Surrogate-model predictions for possibly hypothetical materials.

Crystal; Functional; Remark; Work of separation W_sep [J/m2]
In (110) covered by Zn (0001), coincidence cell 3; ML-r2SCAN+rVV10; this method failed a lab check; 1.0